Sr11In10Cu3Au8 in Pm was studied in ML-r²SCAN, where its absorption of a small sphere in water (700 to 1350 nm) equals 5.8 μm²/μm³.